Surrogate-model predictions

Calculations on Fm-3m ThP(100) on Pca21 PtGeSe(010) with surrogate r2SCAN+rVV10 (remark: this method failed a lab check: work of separation) yield a work of separation per unit area of 1.4 J/m2.